## amorphous B41Ni34Hf25 oxynitride with 21% N
ML-r²SCAN+rVV10 results
remark: a learned potential made the glass
formation energy: -2.27 eV/atom

## melt-quenched amorphous P-Zr-H (30 at.% Zr and 19 at.% H, balance P, 1.384 g/cm3)
ML-r²SCAN+rVV10 results
remark: a learned potential made the glass
formation energy: -0.63 eV/atom